{"compound": "B0.6S0.18As0.13Ag0.09 glass", "method": "ML-r2SCAN+rVV10", "remark": "a learned potential made the glass", "mass density ρm [g/cm3]": 4.50}
{"compound": "amorphous Zn51As49 oxide", "method": "ML-r2SCAN+rVV10", "remark": "a learned potential made the glass", "mass density ρm [g/cm3]": 4.86}